Surrogate-model predictions

## β-Ga2O3 (C2/m), As on O's site next to N on O's site
ML-predicted DFT-HSE06 results
binding energy (positive if they attract) (Fermi level at the conduction band's bottom): -0.26 eV